Machine-learning estimates, not calculations

At the ML-HSE06 level, a nearest-neighbor pair of an extra, interstitial F atom and an extra, interstitial Cu atom in 4H-SiC (remark: shallow levels aren't counted) shows a transition level above valence band (0/-2) of 3.13 eV.
At the ML-estimated HSE06 level, interstitial Ga next to interstitial H in hexagonal GaN shows a fixed-charge binding energy (q = +2) of 1.2 eV.
At the ML-HSE06 level, a nearest-neighbor pair of a Ni_i interstitial and Sc on the Hf site in m-HfO2 shows a Fermi-level-dependent binding energy at mid-gap of 0.57 eV.
At the surrogate HSE06 level, C on Si's site next to Cu on Si's site in α-quartz SiO2 (P3221) (remark: shallow levels aren't counted) shows a transition level below conduction band (-2/-3) of 2.67 eV.
At the ML-HSE06 level, one Sn atom in place of a host In atom adjacent to one Cu atom in an interstitial position in bixbyite In2O3 (Ia-3) (remark: shallow levels aren't counted) shows a transition level above valence band (+3/+2) of 1.03 eV.
According to ML-HSE06, the In_Al substitutional defect immediately neighbouring the In_Al substitutional defect in θ-Al2O3 has a pair binding energy for a Fermi level at the conduction band's bottom of -0.01 eV.
According to ML-estimated HSE06, the first-neighbour pair formed by a single In atom replacing Al and the Fe-on-Al substitution in wurtzite AlN has a binding energy at E_F = the conduction band's bottom of 0.03 eV.
At the surrogate HSE06 level, a vacancy left by a missing O atom adjacent to a single C interstitial in monoclinic ZrO2 shows a complex binding energy for total charge +6 of -1.08 eV.